ML-DFT-LDA predicts that the (2 1 1) facet of In3Mg (Pm-3m) has a surface formation energy of 0.6 J/m².
ML-r2SCAN meta-GGA predicts that beryllium silicate (P-42m) (temperature: 300) has an average lattice thermal conductivity κ_L at 300 K without isotope scattering (Boltzmann transport equation, r2SCAN) of 99 W/(m·K).
ML-r2SCAN meta-GGA gives YO_x-inserted amorphous SiO2/HfO2 (remark: a learned potential made the glass; this method failed a lab check; the HfO2 is largely crystalline) a Vth change of -0.39 V.
ML-r2SCAN meta-GGA predicts that the (0 1 0) facet of Sn3Mg2Tb3 (Cmcm) has a surface formation energy of 0.8 J/m².
an ML model of a dielectric-dependent hybrid with spin–orbit coupling gives the interface of BiAl0.75Sc0.25O3 with CaGeO3 grown on KTa0.5Nb0.5O3(001) (remark: this method failed a lab check) a CBO (CaGeO3 − BiAl0.75Sc0.25O3) of -0.4 eV.
ML-r2SCAN+rVV10 predicts that the PdTe2/single-layer ZrS3 contact has an unrelaxed work of adhesion of 0.3 J/m².
ML-r2SCAN+rVV10 gives C10H8W2O6V2Zn (P-1) a m_h* of 16 m_e.
ML-HSE06 hybrid DFT predicts that GaCl2F (P-1) has a predicted E_g of 5.3 eV.
ML-HSE06 with spin–orbit coupling gives the interface of In0.5625Al0.4375P with In0.25Ga0.75As0.8125P0.1875 grown on GaP(110) (remark: this method failed a lab check) a VBO (In0.5625Al0.4375P − In0.25Ga0.75As0.8125P0.1875) of -0.7 eV.
ML-r2SCAN meta-GGA predicts that the (101) surface of Tl9GaTi3O12 (P21) has an ionisation energy of 5.2 eV.
ML-HSE06 hybrid DFT gives TlAlF6 (P-31c) a predicted E_g of 5.3 eV.
ML-r2SCAN+U gives WMn2F7 (C2) a m_h* of 14 m_e.
ML-r2SCAN with hybrid band edges predicts that amorphous Ga0.9Hf0.1O1.13N0.28 on 4H-SiC (remark: a learned potential made the glass; this method failed a lab check) has a conduction-band offset ΔE_c (Ga0.9Hf0.1O1.13N0.28 relative to 4H-SiC) of -0.9 eV.
ML-r2SCAN meta-GGA gives Co2Te2Ru2S9O3 (P-3m1) (at 300 K) a κ_L (isotopically pure) of 3.2 W/(m·K).
ML-r2SCAN meta-GGA predicts that La7NiAgSbPd4 (Cmmm) has a shear elastic modulus of 18 GPa.
ML-r2SCAN meta-GGA predicts that GeSi31O64 (C2) has an effective mass of electrons of 0.6 m_e.
ML-r2SCAN meta-GGA gives the (1 0 0) facet of GaAg2BO4 (I-4) a surface formation energy of 0.8 J/m².
ML-r2SCAN meta-GGA gives the (100) surface of HfO2 (P42/nmc) (from the bulk band edges) an ionisation energy of 6.3 eV.
ML-r2SCAN+U predicts that the (10-14) surface of Li2CoSn3O8 (R-3m) has a surface formation energy of 1.2 J/m².
ML-r2SCAN+rVV10 predicts that Zr3Ni3Si3Sb (R3c) has a shear elastic modulus of 84 GPa.
ML-r2SCAN meta-GGA gives the (20-21) facet of scandium tellurate (P321) (from the bulk band edges) an ionisation energy of 7.6 eV.
ML-r2SCAN with hybrid band edges gives the interface between amorphous Sc0.5Si0.5O1.07N0.46 and Si (remark: a learned potential made the glass; this method failed a lab check) a conduction-band offset ΔE_c (Sc0.5Si0.5O1.07N0.46 relative to Si) of 1.7 eV.
ML-r2SCAN meta-GGA gives Ca5Si3 on CdS(000-1) an interfacial energy σ of -2.1 J/m².
ML-r2SCAN+rVV10 predicts that a-HfAlSiOxNy (Hf:Al:Si = 57:30:13, O:N = 71:29) (remark: a learned potential made the glass) has a density ρ of 7.3 g cm⁻³.